Estimates, from a fitted model

In RbPI2O8, ML-estimated modulus of compression is 27 gigapascals.